crystal & symmetry & system & theory & work function Φ [eV] \\
\hline
BaReCo & Imma & (301) surface & ML-r2SCAN & 2.3 \\
hafnium diboride & P6/mmm, No. 191 & (11$\bar{2}$2) facet & ML-r2SCAN & 4.1 \\